Output of a DFT surrogate:

Crystal  Symmetry  Case  Functional  Remark  (+/0) charge transition level above the VBM [eV]
K2TeI6  P21/c  Sr_K  ML-r2SCAN+rVV10 with HSE06 band edges  further charges may be stable  1.53
Ba2CaAl2P4  C2/m  V on Al's site  ML-r2SCAN+rVV10 with HSE06 band edges  further charges may be stable  0.30
Cs3Te2S  P31m  S_Cs  ML-hybrid DFT (HSE06)  further charges may be stable  0.48
RbGaSiO4  Pna21  O vacancy  ML-r2SCAN with HSE06 band edges  further charges may be stable  2.41
Mg2BrCl3  R-3m  Al on Mg's site  ML-DD-RSH-CAM  further charges may be stable  6.19
BaSr2O3  Immm  La_Sr  ML-hybrid DFT (HSE06)  further charges may be stable  3.99
AgNiCoO4  Pbcm  Co_i  ML-hybrid DFT (HSE06)  further charges may be stable  1.41
AgMg₂InTe₄  I-42m, No. 121  Dy dopant on an Ag site  ML-r2SCAN+rVV10 with HSE06 band edges  further charges may be stable; 4f levels left out  1.76
Zn2Ge2AsP3  C2  Al_Zn  ML-r2SCAN with HSE06 band edges  further charges may be stable  1.74
Li2V3ZnO8  P2/m  H_i  ML-r2SCAN with HSE06 band edges  further charges may be stable  1.66
ZnBe2Se3  Cc  Zn-site vanadium  ML-hybrid DFT (HSE06)  further charges may be stable  1.17
GaN  P63mc  Si_Ga  ML-hybrid DFT (HSE06)  further charges may be stable  3.19